Estimates, from a fitted model

The ML-estimated static dielectric constant of Li2Ba2S3O12 is usually quoted as 6.9.
One useful number: GdTiNbO6 has an ML-estimated zero-frequency dielectric constant of 20.9.
In contrast, Mn2GeRu2O8 has an ML-estimated static dielectric constant ε_s of 18.5.
OK so Pr2SiNiO6 has an ML-estimated static dielectric constant of 20.9.